ML-r2SCAN+rVV10 gives HgReBr6 [P-31c, no. 163] a shear modulus of 7.9 GPa.

ML-r2SCAN meta-GGA predicts that Y3CuAg [Cmcm, no. 63] has a shear modulus of 30.0 GPa.